Ti2WGa2 [P4/mbm, No. 127] | ML-DFT (r2SCAN) | plasma frequency ωp: 3.76 eV
Al0.9375Ga0.0625P/Al0.4375Ga0.5625As on GaP(110) | ML-HSE06 + spin-orbit coupling (remark: this method failed a lab check) | valence band offset (Al0.9375Ga0.0625P relative to Al0.4375Ga0.5625As): -1.08 eV